Machine-learning estimates, not calculations

{"formula": "alpha-Al2O3", "case": "nearest-neighbour configuration of I on the O sublattice and one Sn atom in place of a host Al atom", "xc": "ML-estimated HSE06", "binding energy (positive if they attract) (between neutral defects) [eV]": 3.11}
{"formula": "4H-SiC", "case": "complex of Ca occupying one C site and Au occupying one Si site at nearest-neighbour separation", "xc": "surrogate HSE06", "binding energy when E_F lies at mid-gap [eV]": 2.74}
{"formula": "monoclinic HfO2", "sg": "P21/c", "case": "F_O-Si_O pair", "xc": "ML-estimated HSE06", "remark": "shallow levels aren't counted", "transition level above valence band (+3/+1) [eV]": 2.65}
{"formula": "diamond cubic Si", "sg": "Fd-3m", "case": "selenium atom occupying a silicon site beside potassium replacing a silicon atom", "xc": "ML-predicted HSE06", "binding energy (attraction positive) for K_Si(0) + Se_Si(+1) → K_Si–Se_Si(+1) [eV]": 2.3}
{"formula": "hexagonal GaN", "case": "Cl on N's site next to Ge on Ga's site", "xc": "surrogate HSE06", "binding energy (positive if they attract) (Cl_N(+2) + Ge_Ga(+1) → Cl_N–Ge_Ga(+3)) [eV]": -1.36}
{"formula": "Si3N4", "case": "interstitially diffusing Hf with charge +4, β-phase", "xc": "ML-estimated r2SCAN", "migration barrier [eV]": 0.69}